To the reader: each result here is what a machine-learned model estimates the named functional would give, not a calculation or measurement. Some random noise has been added.

Surrogate HSE06 puts the neutral binding energy (referenced to the two isolated neutral defects, positive if pairing is favoured) for Si substituting for La and the Sb_O substitutional defect in adjacent positions in the hexagonal La2O3 lattice at 3.8 eV.
The surrogate HSE06 data give the defect-defect binding energy for the Mo interstitial paired with substitutional As on the Si site at nearest-neighbour distance in Si (remark: all defects neutral) as 0.4 eV.
We consider P substituting for Si as a nearest neighbour of Ni occupying one Si site in silicon, for which the surrogate HSE06 neutral-pair binding energy (positive when the pair is more stable than its separate neutral parts) is about 1.7 eV.
Result for the Na_i defect at the Si(001) face beneath a layer of EuSi2 (remark: an idealized interface), surrogate r2SCAN level, best-site segregation energy: -2.4 eV.
When an extra Cr atom between lattice sites where Ta meets Ge(111) (remark: an idealized interface) is treated with surrogate r2SCAN, the interface segregation energy (referenced to the dopant inside the semiconductor, negative if the best interface site attracts it) is -2.7 eV.
Next is Sb(0001) in contact with fluorite-type CoSi2(111) across an interface containing 7.3 atoms/nm² of F (remark: not checked against measurements), where surrogate r2SCAN puts the work of separation after relaxation at 0.17 J/m².
Result for CuAu(101) on SiC(10-10) (4H structure) with P at 0.30 monolayer coverage trapped beneath the film (remark: this method failed its lab check), surrogate r2SCAN+rVV10 level, film-substrate work of separation (including relaxation, with the impurity remaining on the surface where it is more stable): 1.6 J/m².
When the first-neighbour pair formed by the W_i defect and the Cr interstitial in GaAs (F-43m) is treated with surrogate HSE06, the complex binding energy (sum of the two neutral formation energies minus that of the neutral pair) is 1.6 eV.
If you need the relaxed interfacial work of separation for the Ta(110)/TiAl-ended Ti3AlN(001) (antiperovskite structure) interface with 7.4e14 atoms/cm² of Cr (remark: this method has passed no lab check, and failed one on pairs that react), surrogate r2SCAN+rVV10 gives 4.0 J/m2.
The minimum segregation energy (interface minus semiconductor interior, at the most favourable site) for a single In atom replacing Si sitting between the WGe2 (MoSi2 type) film and the Si(001) surface (remark: an idealized interface), according to surrogate r2SCAN, is -1.3 eV.
Applied to the Hf_Ge substitutional defect paired with substitutional S on the Ge site at nearest-neighbour distance in SiGe, surrogate HSE06 gives the defect-pair binding energy (all species neutral, positive for attraction) as 0.79 eV.
The segregation energy (final minus initial energy as the dopant leaves the semiconductor interior for the best interface site) that surrogate r2SCAN assigns to the C_Ge substitutional defect at the Ge(001) face beneath a layer of V5Si3 (remark: an idealized interface) is about -1.79 eV.
For a substitutional Nb atom and one O atom in place of a host Ge atom on neighbouring sites in germanium, the surrogate HSE06 complex binding energy (sum of the two neutral formation energies minus that of the neutral pair) is 2.37 eV.
We consider Nb(110) deposited over Cl at 8.0 atoms per nm² on Ta2C(01-11) (anti-CdI2 structure) (remark: this method has passed no lab check, and failed one on pairs that react), for which the surrogate r2SCAN+rVV10 relaxed work of adhesion is 0.6 J/m2.
In this work, the work of separation after relaxation for the Ag(001)/SiO2(0001) (quartz structure) stack with an amount of Mn equivalent to 0.83 ML between the layers (remark: not checked against measurements) at the surrogate r2SCAN level is 0.1 J/m2.
For SiGe, ordered as zinc blende (the real alloy is random) with substitutional Ni on the Si site sitting right next to one Pd atom in an interstitial position (remark: all defects neutral), the pair binding energy at the surrogate HSE06 level of theory is about 1.58 eV.
We report the surrogate HSE06 pair binding energy (energy of the isolated neutral defects minus that of the neutral pair) for one Cl atom in place of a host O atom and the Al_i defect on neighbouring sites in bixbyite In2O3 as about -1.4 eV.
